Estimates, from a fitted model

# ML-estimated high-frequency dielectric constant; ML-estimated E_g [electronvolts]; ML-estimated compression modulus [GPa]; ML-estimated heat conductivity [W/(m K)]; ML-estimated energy of formation [eV/atom]
BaKCl3 = 2.53 7.56 21.9 1.24 -2.67
aluminum selenide (AlSe) = 6.3 2.32 30.1 14.3 -0.98
scandium lead fluoride (Sc$_{3}$Pb$_{2}$F$_{13}$) = 2.88 5.93 63 1.42 -3.57
TlSiS2 = 6.2 2.64 24.6 1.46 -0.66
TlGaTeSe = 9.9 1.16 26.8 0.59 -0.51
Gd2Si2NiP4O18 = 2.88 5.65 98 3.11 -2.92
H0.08Si0.92C = 6.3 2.95 199 101 -0.30
Cs3PS4 = 3.48 3.68 16.1 0.71 -1.27
Fe$_{2}$GeSe$_{4}$ = 10.8 0.58 40.6 2.11 -0.38
CaH$_{2}$S$_{2}$ = 3.54 4.62 20.8 7.1 -1.09
KDyTe2 = 6.1 2.28 30.0 1.88 -1.58
orthorhombic In$_{0.75}$Sb$_{0.25}$Br$_{3}$ [P2$_{1}$2$_{1}$2$_{1}$] = 3.90 3.09 11.5 0.440 -0.90
copper molybdenum selenide (CuMoSe$_{4}$) = 10.6 0.92 32.9 2.70 -0.39
lead gallium selenide (Pb$_{0.9975}$Ga$_{0.0025}$Se) = 23.0 0.24 52 1.76 -0.50
nickel molybdenum sulfide (NiMo$_{2}$S$_{5}$) = 15.2 0.52 85 4.51 -0.78
In$_{0.7}$B$_{0.3}$P = 10.0 1.56 88 8.3 -0.21
Ni$_{3}$Sr$_{12}$Na$_{6}$Se$_{10}$S$_{8}$ = 4.79 1.59 42.0 1.12 -1.78
indium chloride (InCl$_{3}$) = 3.16 5.10 13.4 1.69 -1.40
sodium potassium fluoride (Na$_{0.8}$K$_{0.2}$F) = 1.76 10.67 43.4 6.6 -2.97
potassium cerium phosphide (K$_{2}$CeP$_{2}$) = 7.0 1.10 32.5 2.13 -0.99
Al0.2162Y0.0138In0.02Ga0.75N = 4.89 3.66 192 17.7 -0.90
Mn$_{3}$SiC$_{2}$O$_{9}$ = 3.02 5.19 109 2.75 -2.12
lithium tantalum tungsten oxide (Li$_{3}$TaWO$_{7}$) = 4.18 3.84 105 2.07 -2.60
aluminum gallium phosphide (Al$_{0.21}$Ga$_{0.79}$P) = 8.7 2.33 87 29.2 -0.58
P$_{2}$Te$_{3}$ = 30.0 1.03 27.5 1.65 0.04
NaHfCoO4 = 4.18 2.38 127 3.56 -2.54
rhombohedral silver niobium sulfide (AgNbS$_{3}$) [R3c] = 14.0 0.86 90 1.05 -0.76
MnBi$_{0.04}$Sb$_{1.96}$Te$_{4}$ = 30.3 0.17 29.3 1.17 -0.24
N$_{2}$Pt$_{3}$ = 15.3 0.66 256 33.6 0.31
bismuth aluminum oxide (Bi$_{4}$Al$_{2}$O$_{9}$) = 4.90 3.21 75 1.85 -1.96
Al$_{0.64}$In$_{0.13}$Ga$_{0.23}$O$_{0.08}$N$_{0.92}$ = 4.42 4.06 182 9.9 -1.31
Li$_{3.92}$Ag$_{0.08}$TeO$_{5}$ = 3.11 3.36 83 2.81 -1.96